We used a machine-learned model to estimate what the named method would give for every value below; these are not calculations or measurements. Some random noise has been added.

The predicted pair binding energy for a complex of the Mn interstitial and the Zn-on-Al substitution at nearest-neighbour separation in α-Al2O3 (remark: all defects neutral), using ML-predicted HSE06, is 6.5 eV.
The short answer is that the ML-predicted r2SCAN+rVV10 relaxed adhesion energy (work per area to split the interface, minimized over which surface keeps the impurity) for an overlayer of Cr(110) on Si3N4(10-10) (β-silicon nitride structure) with B at 5.4 atoms per nm² at the buried interface (remark: this method failed its lab check) is 2.7 J/m2.
ML-predicted r2SCAN puts the interface segregation energy (referenced to the dopant inside the semiconductor, negative if the best interface site attracts it) for a single Bi atom replacing Ge at the Ge(111) face beneath a layer of Er5Si3 (remark: an idealized interface) at about -2.3 eV.
When a dopant-vacancy complex of composition Mg3V in Si (Fd-3m) with an extra Mo atom between lattice sites attached is treated with ML-predicted HSE06, the sequential binding energy (energy with which the preformed neutral cluster holds one further neutral interstitial) is 2.1 eV.
Within the ML-predicted HSE06 approximation, the neutral-state binding energy for the Au_i defect trapped at a vacancy on the P sublattice in zinc-blende GaP takes the value about 4.4 eV.
